Machine-learning estimates, not calculations

Within ML-r2SCAN+rVV10, P63/mmc Ru(0001) on P4/mcc NbTe4(100) is found to have a work of separation of 1.71 J/m².
a trigonal Ag2F(01-11)/TaN(10-10) (P-6m2) stack was studied in ML-r2SCAN+rVV10, where its work of separation equals 1.39 J/m².
a cubic AuZn(111)/cubic Li2Te(111) stack was studied in ML-r2SCAN+rVV10 (remark: this method failed a lab check: work of separation), where its work of separation equals 1.01 J/m².
Within ML-r2SCAN+rVV10, Co(0001) in contact with SrF2(110) (remark: this method failed a lab check: a work of adhesion's change between two substrates) is found to have a work of separation of 0.45 J/m².
Within ML-r2SCAN+rVV10, Fm-3m NdS(100) on I-42d CuAlTe2(001) (remark: this method failed a lab check: work of separation) is found to have a work of separation of 0.85 J/m².
Within ML-r2SCAN+rVV10, a tetragonal Hf2Si(101)/monoclinic YTaO4(010) stack (remark: this method failed a lab check: work of separation) is found to have a work of separation of 1.55 J/m².
a tetragonal Pd4S(110)/cubic TiW(100) [bcc (100)] stack was studied in ML-r2SCAN+rVV10, where its work of separation equals 4.91 J/m².
Within ML-r2SCAN+rVV10, Mg(0001) on CaTiO3(001) (orthorhombic perovskite structure) (remark: this method failed a lab check: a work of adhesion's change between two substrates) is found to have a work of separation of 0.9 J/m².